Estimates from a network trained on simulations for real and hypothetical materials (not simulated directly):

At the ML-r2SCAN+U shifted to the HSE06 gap level, Ca3Cr2O8 in C2 shows a predicted onset–gap separation (E_onset − E_gap) of 0.066 eV.